Crystal & Functional & Remark & Threshold-voltage change (ΔV$_{TH}$) [V] \\
\hline
amorphous SiO$_2$/HfO$_2$ stack with an oxide layer whose cations are 75% zirconium and 25% tantalum & ML-r2SCAN meta-GGA & a learned potential made the glass; this method failed a lab check; the HfO2 is largely crystalline & -0.100 \\
amorphous SiO$_2$/HfO$_2$ interface with 10.9×10¹⁴ bismuth atoms per cm² added as an oxide layer & ML-r2SCAN meta-GGA & a learned potential made the glass; this method failed a lab check; the HfO2 is largely crystalline & -0.719 \\